Estimated by a model fitted to DFT

{"compound": "α-quartz GeO₂", "system": "I interstitial migration, q=-1", "method": "estimated HSE", "migration barrier [eV]": 0.38}
{"compound": "polar orthorhombic HfO₂", "space_group": "Pca2₁, #29", "system": "W_Hf-Si_Hf associate", "method": "surrogate HSE", "remark": "shallow levels aren't counted", "ε(+3/+2) − Ev [eV]": 0.58}
{"compound": "β-Ga₂O₃", "space_group": "C2/m, #12", "system": "Nᵢ-Be_Ga associate", "method": "ML-predicted HSE", "binding energy ((Be_Ga–Nᵢ)[−2] from Be_Ga[−1] + Nᵢ[−1], positive if bound) [eV]": -0.16}
{"compound": "4H-SiC", "system": "W interstitial migration, q=+2", "method": "estimated r²SCAN", "migration barrier [eV]": 2.57}
{"compound": "diamond-cubic Si", "system": "W interstitial migration, q=-1", "method": "surrogate r²SCAN", "migration barrier [eV]": 1.51}
{"compound": "zinc-blende GaAs", "system": "P_As-As_Ga associate", "method": "ML-HSE", "remark": "shallow levels aren't counted", "Ec − ε(+1/0) [eV]": 0.81}
{"compound": "rutile SnO₂", "space_group": "P4₂/mnm, #136", "system": "Cl_O-Ca_Sn associate", "method": "ML-HSE", "binding energy ((Ca_Sn–Cl_O)[+3] from Ca_Sn[+1] + Cl_O[+2], positive if bound) [eV]": 1.86}
{"compound": "α-Al₂O₃", "space_group": "R3̄c, #167", "system": "Cuᵢ-Sn_Al associate", "method": "estimated HSE", "binding energy ((Sn_Al–Cuᵢ)[+3] from Sn_Al[+1] + Cuᵢ[+2], positive if bound) [eV]": -0.9}
{"compound": "ordered Hf₀.₅Zr₀.₅O₂", "space_group": "Pc, #7", "system": "Ti_Hf-Sc_Zr associate, an ordered alloy", "method": "ML-HSE", "remark": "shallow levels aren't counted", "ε(+2/+1) − Ev [eV]": 0.34}
{"compound": "hexagonal La2O3", "space_group": "P-3m1", "system": "Te on O's site next to interstitial F", "method": "estimated HSE", "remark": "shallow levels aren't counted", "Ec − ε(+3/+1) [eV]": 3.96}
{"compound": "C", "space_group": "Fd-3m", "system": "S migration by the interstitial mechanism, diamond-cubic, charge -2", "method": "surrogate r²SCAN", "migration barrier [eV]": 4.28}
{"compound": "α-GaN", "system": "Cᵢ-Si_Ga associate", "method": "ML-HSE", "remark": "shallow levels aren't counted", "ε(+1/0) − Ev [eV]": 2.32}
{"compound": "sphalerite ZnTe", "system": "N_Te-As_Te associate", "method": "ML-HSE", "binding energy (neutral defects, positive if bound) [eV]": 0.67}
{"compound": "ZrO2", "space_group": "P21/c", "system": "Au migration by the interstitial mechanism, monoclinic, charge +2", "method": "ML-predicted r²SCAN", "migration barrier [eV]": 3.16}
{"compound": "wurtzite AlN", "system": "Cᵢ-Re_Al associate", "method": "estimated HSE", "binding energy ((Re_Al–Cᵢ)[+3] from Re_Al[+2] + Cᵢ[+1], positive if bound) [eV]": -0.59}
{"compound": "low quartz (SiO₂)", "system": "Kᵢ-Crᵢ associate", "method": "ML-estimated HSE", "binding energy ((Crᵢ–Kᵢ)[0] from Crᵢ[−1] + Kᵢ[+1], positive if bound) [eV]": 1.96}
{"compound": "zinc-blende AlAs", "space_group": "F4̄3m, #216", "system": "Oᵢ-Ti_Al associate", "method": "ML-predicted HSE", "remark": "shallow levels aren't counted", "ε(0/−1) − Ev [eV]": 1.93}
{"compound": "TaN", "space_group": "P-6m2", "system": "O migration by the vacancy mechanism, WC-type, on Ta's site, paired with a vacancy of Ta", "method": "ML-estimated r²SCAN", "migration barrier [eV]": 3.86}
{"compound": "cubic Sc₂O₃", "space_group": "Ia3̄, #206", "system": "Crᵢ-Lu_Sc associate", "method": "surrogate HSE", "remark": "shallow levels aren't counted", "ε(0/−1) − Ev [eV]": 5.32}
{"compound": "β-Si₃N₄", "system": "S interstitial migration, q=+2", "method": "ML-predicted r²SCAN", "migration barrier [eV]": 0.72}
{"compound": "anatase TiO₂", "system": "Mo interstitial migration, q=+3", "method": "ML-HSE", "migration barrier [eV]": 1.57}
{"compound": "InGaZnO₄", "space_group": "P2/m, #10", "system": "Te_O-As_In associate, an ordered alloy", "method": "ML-predicted HSE", "remark": "shallow levels aren't counted", "Ec − ε(+6/+4) [eV]": 2.91}
{"compound": "CuAu-type In₀.₅Ga₀.₅As", "system": "Mnᵢ-C_As associate, an ordered alloy", "method": "estimated HSE", "binding energy (neutral defects, positive if bound) [eV]": 1.23}
{"compound": "YOF", "space_group": "R-3m", "system": "Nb migration by the vacancy mechanism, rhombohedral, on Y's site, paired with a vacancy of Y, charge -1", "method": "ML-estimated HSE", "migration barrier [eV]": 3.45}
{"compound": "bixbyite In₂O₃", "system": "Ta interstitial migration, q=+2", "method": "ML-predicted r²SCAN", "migration barrier [eV]": 1.73}
{"compound": "h-BN", "system": "Ni_B-C_N associate", "method": "surrogate HSE", "binding energy ((C_N–Ni_B)[+2] from C_N[+1] + Ni_B[+1], positive if bound) [eV]": 1.63}
{"compound": "tetragonal SnO", "system": "Pt interstitial migration, q=0", "method": "ML-predicted HSE", "migration barrier [eV]": 0.86}
{"compound": "zinc-blende Si₀.₅Ge₀.₅", "system": "Nb_Ge-Ga_Si associate, an ordered alloy", "method": "ML-HSE", "binding energy (neutral defects, positive if bound) [eV]": 1.4}